Machine-learning estimates, not calculations

{"formula": "AlAs (110) (F-43m) with a PrHg (100) (Pm-3m) overlayer", "xc": "ML-predicted r2SCAN+rVV10", "remark": "this method failed a lab check: work of separation", "work of interfacial separation [J m⁻²]": 1.88}
{"formula": "TiB2 (10-12) (P6/mmm) with an Au (110) (Fm-3m) overlayer", "xc": "ML-predicted r2SCAN+rVV10", "work of interfacial separation [J m⁻²]": 3.47}
{"formula": "YSe (100) (Fm-3m) with an Ir3Ge7 (100) (Im-3m) overlayer", "xc": "ML-predicted r2SCAN+rVV10", "work of interfacial separation [J m⁻²]": 1.86}
{"formula": "Nb2Se3 (10-1) (P21/m) with a Pt2Si3 (0001) (P63/mmc) overlayer", "xc": "ML-predicted r2SCAN+rVV10", "work of interfacial separation [J m⁻²]": 0.89}
{"formula": "Fm-3m CoSi2(111) on P-3m1 MgBr2(0001)", "xc": "ML-predicted r2SCAN+rVV10", "remark": "this method failed a lab check: work of separation", "work of interfacial separation [J m⁻²]": 0.32}
{"formula": "LaSeF (10-12) (P63/mmc) with a TaN (100) (Fm-3m) overlayer", "xc": "ML-predicted r2SCAN+rVV10", "remark": "this method failed a lab check: work of separation", "work of interfacial separation [J m⁻²]": 1.14}
{"formula": "Cs2P3 (111) (Fmmm) with a Cr (110) (Im-3m) overlayer", "xc": "ML-predicted r2SCAN+rVV10", "remark": "this method failed a lab check: work of separation", "work of interfacial separation [J m⁻²]": 1.5}
{"formula": "SrAgP (10-10) (P63/mmc) with a LaPd3 (110) (Pm-3m) overlayer", "xc": "ML-predicted r2SCAN+rVV10", "remark": "this method failed a lab check: work of separation", "work of interfacial separation [J m⁻²]": 1.68}
{"formula": "P63/mmc Zr(0001) on Pm-3m TmIn3(110)", "xc": "ML-predicted r2SCAN+rVV10", "work of interfacial separation [J m⁻²]": 2.68}
{"formula": "YbIn (100) (Pm-3m) with a Nb3Sn (100) (Pm-3n) overlayer", "xc": "ML-predicted r2SCAN+rVV10", "work of interfacial separation [J m⁻²]": 2.99}
{"formula": "Pd3S (001) (Cmcm) with a ZrRu (110) (Pm-3m) overlayer", "xc": "ML-predicted r2SCAN+rVV10", "work of interfacial separation [J m⁻²]": 3.3}
{"formula": "HoTl (111) (Pm-3m) with a ZrGe2 (010) (Cmcm) overlayer", "xc": "ML-predicted r2SCAN+rVV10", "work of interfacial separation [J m⁻²]": 2.53}
{"formula": "Fm-3m ErSb(100) on Pm-3m MgAu(110)", "xc": "ML-predicted r2SCAN+rVV10", "work of interfacial separation [J m⁻²]": 1.2}
{"formula": "Au2O3 (100) (Fdd2) with a TaS2 (0001) (P63/mmc) overlayer", "xc": "ML-predicted r2SCAN+rVV10", "remark": "this method failed a lab check: work of separation", "work of interfacial separation [J m⁻²]": 0.44}
{"formula": "Sb (0001) (R-3m) with an Ir3Si (110) (I4/mcm) overlayer", "xc": "ML-predicted r2SCAN+rVV10", "work of interfacial separation [J m⁻²]": 2.65}
{"formula": "Cu3Au (100) (Pm-3m) with a LaGa2 (10-12) (P6/mmm) overlayer", "xc": "ML-predicted r2SCAN+rVV10", "work of interfacial separation [J m⁻²]": 2.64}
{"formula": "BiNbO4 (010) (Pnna) with a Nb (110) (Im-3m) overlayer", "xc": "ML-predicted r2SCAN+rVV10", "remark": "this method failed a lab check: work of separation", "work of interfacial separation [J m⁻²]": 1.88}
{"formula": "InGaO3 (0001) (P63/mmc) with a MgNb2O6 (100) (Pbcn) overlayer", "xc": "ML-predicted r2SCAN+rVV10", "work of interfacial separation [J m⁻²]": 1.25}
{"formula": "MoP (10-11) (P-6m2) with an Au (111) (Fm-3m) overlayer", "xc": "ML-predicted r2SCAN+rVV10", "work of interfacial separation [J m⁻²]": 2.45}
{"formula": "I4/mmm NbPd3(101) on P4/mmm FePt(001)", "xc": "ML-predicted r2SCAN+rVV10", "work of interfacial separation [J m⁻²]": 5.11}
{"formula": "SiSe2 (100) (Ibam) with a Pt (110) (Fm-3m) overlayer", "xc": "ML-predicted r2SCAN+rVV10", "remark": "this method failed a lab check: work of separation", "work of interfacial separation [J m⁻²]": 1.43}
{"formula": "Im-3m Ra(100) on Fm-3m PaAs(100)", "xc": "ML-predicted r2SCAN+rVV10", "work of interfacial separation [J m⁻²]": 0.83}
{"formula": "Mg3Nb6O11 (11-20) (P-3m1) with a KPrO2 (10-14) (R-3m) overlayer", "xc": "ML-predicted r2SCAN+rVV10", "work of interfacial separation [J m⁻²]": 1.17}
{"formula": "LaSb (100) (Fm-3m) with a Pt2Si (101) (I4/mmm) overlayer", "xc": "ML-predicted r2SCAN+rVV10", "work of interfacial separation [J m⁻²]": 1.97}
{"formula": "Cu3Al (001) (Pmmn) with a ScAl3 (100) (Pm-3m) overlayer", "xc": "ML-predicted r2SCAN+rVV10", "work of interfacial separation [J m⁻²]": 2.78}
{"formula": "Pm-3m MgAu(111) on Fm-3m HfN(100)", "xc": "ML-predicted r2SCAN+rVV10", "work of interfacial separation [J m⁻²]": 1.72}
{"formula": "LiCl (100) (Fm-3m) with a HoTl (110) (Pm-3m) overlayer", "xc": "ML-predicted r2SCAN+rVV10", "remark": "this method failed a lab check: work of separation", "work of interfacial separation [J m⁻²]": 0.51}
{"formula": "P21/m TaSe3(10-2) on I4/mcm BaTe2(112)", "xc": "ML-predicted r2SCAN+rVV10", "remark": "this method failed a lab check: work of separation", "work of interfacial separation [J m⁻²]": 0.4}
{"formula": "CuNbO3 (110) (C2/m) with a MgB2 (10-10) (P6/mmm) overlayer", "xc": "ML-predicted r2SCAN+rVV10", "remark": "this method failed a lab check: work of separation", "work of interfacial separation [J m⁻²]": 2.81}
{"formula": "TmIn3 (111) (Pm-3m) with a NbN (10-10) (P-6m2) overlayer", "xc": "ML-predicted r2SCAN+rVV10", "work of interfacial separation [J m⁻²]": 1.71}
{"formula": "P4/mbm Nb3B2(110) on Fm-3m InTe(100)", "xc": "ML-predicted r2SCAN+rVV10", "work of interfacial separation [J m⁻²]": 2.52}
{"formula": "CuSbS2 (001) (Pnma) with an Y4C5 (100) (Pbam) overlayer", "xc": "ML-predicted r2SCAN+rVV10", "remark": "this method failed a lab check: work of separation", "work of interfacial separation [J m⁻²]": 1.53}